Surrogate-model predictions

Q: What does surrogate HSE06 hybrid DFT give for As on O's site next to Re on Zr's site in HfZrO4 in Pc (an ordered alloy) (remark: shallow levels aren't counted)?
A: The (4+/2+) CTL above the VBM is 1.8 eV.

Q: What does estimated HSE06 hybrid DFT give for a F_O-I_N pair in sinoite (N2OSi2) (remark: shallow levels aren't counted)?
A: The (3+/+) CTL above the VBM is 2.27 eV.

Task: estimate the ML-HSE06 hybrid DFT result for Cl on C's site next to Te on Si's site in 4H-SiC in P63mc (remark: shallow levels aren't counted).
Answer: (4+/3+) CTL above the VBM 0.32 eV

Q: What does ML-predicted HSE06 hybrid DFT give for As on O's site next to Cl on O's site in β-Ga2O3 in C2/m (remark: shallow levels aren't counted)?
A: The (4+/2+) CTL above the VBM is 1.41 eV.

Q: What does ML-HSE06 hybrid DFT give for Sn on Hf's site next to Sr on Hf's site in HfO2 in Pca21 (remark: shallow levels aren't counted)?
A: The (2-/4-) CTL above the VBM is 4.93 eV.

Task: estimate the surrogate HSE06 hybrid DFT result for a N_C-Li_i pair in cubic diamond (C) (remark: shallow levels aren't counted).
Answer: (+/0) CTL above the VBM 2.31 eV

Q: What does ML-HSE06 hybrid DFT give for a Vac_P-Ni_i pair in zinc-blende InP (remark: shallow levels aren't counted)?
A: The (+/0) CTL above the VBM is 0.99 eV.

Q: What does ML-HSE06 hybrid DFT give for an As_O-Ti_Ge pair in hexagonal GeO2 (remark: shallow levels aren't counted)?
A: The (4+/3+) CTL above the VBM is 0.55 eV.

Task: estimate the ML-predicted HSE06 hybrid DFT result for a B_Si-Cd_Si pair in beta-N4Si3 (remark: shallow levels aren't counted).
Answer: (2-/3-) CTL above the VBM 2.64 eV

Q: What does ML-HSE06 hybrid DFT give for a C_O-S_O pair in wurtzite BeO (remark: shallow levels aren't counted)?
A: The (3+/2+) CTL above the VBM is 1.33 eV.

Task: estimate the ML-predicted HSE06 hybrid DFT result for Cl on As's site next to Ti on Ga's site in zinc-blende GaAs in F-43m (remark: shallow levels aren't counted).
Answer: (2+/+) CTL above the VBM 0.73 eV

Q: What does ML-HSE06 hybrid DFT give for an As_O-Li_Zn pair in GaInO4Zn in P2/m, monoclinic (an ordered alloy) (remark: shallow levels aren't counted)?
A: The (5+/4+) CTL above the VBM is 0.31 eV.

Task: estimate the surrogate HSE06 hybrid DFT result for a Cl_O-Na_La pair in A-type La2O3 (remark: shallow levels aren't counted).
Answer: (3+/+) CTL above the VBM 0.66 eV

Q: What does ML-HSE06 hybrid DFT give for a Cd_Zr-Ti_Zr pair in monoclinic O2Zr (remark: shallow levels aren't counted)?
A: The (+/0) CTL above the VBM is 0.44 eV.

Task: estimate the ML-estimated HSE06 hybrid DFT result for a Hf_Si-S_O pair in alpha-quartz O2Si in P3221, trigonal (remark: shallow levels aren't counted).
Answer: (+/0) CTL above the VBM 2.15 eV

Q: What does ML-estimated HSE06 hybrid DFT give for a B_Mg-Ge_Mg pair in rock-salt MgO (remark: shallow levels aren't counted)?
A: The (-/2-) CTL above the VBM is 6.22 eV.

Task: estimate the estimated HSE06 hybrid DFT result for a Vac_N-Ni_i pair in cubic BN (remark: shallow levels aren't counted).
Answer: (+/0) CTL above the VBM 3.4 eV

Task: estimate the estimated HSE06 hybrid DFT result for a N_O-P_O pair in theta-Al2O3 (remark: shallow levels aren't counted).
Answer: (+/0) CTL above the VBM 2.48 eV

Q: What does surrogate HSE06 hybrid DFT give for a C_Zn-W_Zn pair in zinc-blende SeZn in F-43m, cubic (remark: shallow levels aren't counted)?
A: The (+/0) CTL above the VBM is 1.45 eV.

Task: estimate the estimated HSE06 hybrid DFT result for Si on Sn's site next to interstitial Cu in rutile SnO2 in P42/mnm (remark: shallow levels aren't counted).
Answer: (2+/+) CTL above the VBM 1.71 eV

Q: What does ML-estimated HSE06 hybrid DFT give for In on La's site next to Zn on Al's site in rhombohedral LaAlO3 in R-3c (remark: shallow levels aren't counted)?
A: The (2+/+) CTL above the VBM is 0.11 eV.

Q: What does ML-estimated HSE06 hybrid DFT give for Ge on W's site next to Sn on W's site in 2H-WS2 in P63/mmc (remark: shallow levels aren't counted)?
A: The (0/-) CTL above the VBM is 0.1 eV.

Task: estimate the surrogate HSE06 hybrid DFT result for I on O's site next to Sn on Ti's site in anatase TiO2 in I41/amd (remark: shallow levels aren't counted).
Answer: (5+/3+) CTL above the VBM 0.78 eV

Task: estimate the estimated HSE06 hybrid DFT result for a Lu_Si-Ti_Si pair in zircon-type HfO4Si (remark: shallow levels aren't counted).
Answer: (2+/+) CTL above the VBM 0.13 eV